Surrogate-model predictions

Compound  Method  Work of separation [J/m^2]
tetragonal yttrium disilicide (001) on P-Ti$_3$AlC(100)  ML-r²SCAN+rVV10  2.62